CaMgZnP2 in P-3m1, La on Ca's site | an ML model of the study of a defect (r2SCAN, against HSE06's band edges) (remark: further charges may be stable) | energy of formation of the defect with the Fermi energy at the gap centre, in the growth limit that favours it: 0.2 eV
Ge2MoSe6 in P-6m2, gallium replacing germanium, at the allowed chemical potentials that minimize its formation energy | ML-r2SCAN+rVV10 with HSE06 band edges (remark: further charges may be stable) | defect formation energy with E_F halfway between the VBM and CBM: 0.3 eV
HoSeBr in Pmmn, silver at an interstitial site | an ML model of the study of a defect (r2SCAN+rVV10, against HSE06's band edges, with one trapped carrier's self-interaction removed) (remark: further charges may be stable) | energy of formation of the defect with the Fermi energy at the gap centre, in the growth limit that favours it: 0.4 eV
As2SeO2 in P2_1/c, fluorine replacing oxygen, at the allowed chemical potentials that minimize its formation energy | ML-r2SCAN+rVV10 with HSE06 band edges (remark: further charges may be stable) | defect formation energy with E_F halfway between the VBM and CBM: 0.8 eV
Ra2MgMoO6 in I4/m, molybdenum-on-magnesium antisite defect, at the allowed chemical potentials that minimize its formation energy | ML-r2SCAN with HSE06 band edges (remark: further charges may be stable) | defect formation energy with E_F halfway between the VBM and CBM: -2.7 eV
LiB6O9F in Pna2_1, hydrogen at an interstitial site, at the allowed chemical potentials that minimize its formation energy | ML-r2SCAN with HSE06 band edges (remark: further charges may be stable) | defect formation energy with E_F halfway between the VBM and CBM: 1.8 eV
GeO2 in P42/mnm, Au on Ge's site, in the growth that favours it most | ML-r2SCAN with HSE06 band edges (remark: further charges may be stable) | defect formation energy with E_F halfway between the VBM and CBM: 5.1 eV
Sc6MoO12 in R-3, Mo on Sc's site, in the growth that favours it most | ML-r2SCAN with HSE06 band edges (remark: further charges may be stable) | defect formation energy with E_F halfway between the VBM and CBM: -2.2 eV
BaAu2SnS4 in C222_1, nitrogen replacing sulfur, at the allowed chemical potentials that minimize its formation energy | ML-r2SCAN+rVV10 with HSE06 band edges (remark: further charges may be stable) | defect formation energy with E_F halfway between the VBM and CBM: 3.4 eV
CsScMo2O8 in P-3m1, gallium replacing oxygen, at the allowed chemical potentials that minimize its formation energy | ML-r2SCAN with HSE06 band edges (remark: further charges may be stable) | defect formation energy with E_F halfway between the VBM and CBM: 2.7 eV
Ca3BN3 in P4/mmm, calcium vacancy, at the allowed chemical potentials that minimize its formation energy | ML-r2SCAN with HSE06 band edges (remark: further charges may be stable) | defect formation energy with E_F halfway between the VBM and CBM: 2.0 eV
Tl2Ti5O11 in C2/m, lead replacing thallium, at the allowed chemical potentials that minimize its formation energy | ML-r2SCAN with HSE06 band edges (remark: further charges may be stable) | defect formation energy with E_F halfway between the VBM and CBM: -0.2 eV
Ba2MgRhO6 in Fm-3m, interstitial oxygen, at the allowed chemical potentials that minimize its formation energy | ML-r2SCAN with HSE06 band edges (remark: further charges may be stable) | defect formation energy with E_F halfway between the VBM and CBM: 2.9 eV
CaGeO3 in Pnma, bromine at an interstitial site | an ML model of the study of a defect (r2SCAN, against HSE06's band edges) (remark: further charges may be stable) | energy of formation of the defect with the Fermi energy at the gap centre, in the growth limit that favours it: 8.5 eV
wurtz-stannite Ag2CdSiS4, hydrogen at an interstitial site | an ML model of the study of a defect (r2SCAN, against HSE06's band edges) (remark: further charges may be stable) | energy of formation of the defect with the Fermi energy at the gap centre, in the growth limit that favours it: 1.5 eV
Li9Ta2NbS12 in P-43m, interstitial lithium, at the allowed chemical potentials that minimize its formation energy | ML-r2SCAN+rVV10 with HSE06 band edges (remark: further charges may be stable) | defect formation energy with E_F halfway between the VBM and CBM: 0.1 eV